Machine-learning estimates for known or invented materials (not first-principles results)

ML-r²SCAN+rVV10 with HSE06 band edges run on Ti₃C₂Cl₂/ML PtS₂ (remark: this method failed a lab check) finished: electron barrier = 0.45 eV